Surrogate-model predictions for real and hypothetical materials (not calculations)

At the ML-r2SCAN level, amorphous Co81P10Ti6B3 (remark: a learned potential made the glass; the modulus is about 15% above a fully relaxed glass's) shows a Young's modulus of 158 GPa.
At the ML-r2SCAN level, amorphous Ni30Zr38B32 (remark: a learned potential made the glass; the modulus is about 15% above a fully relaxed glass's) shows a Young's modulus of 141 GPa.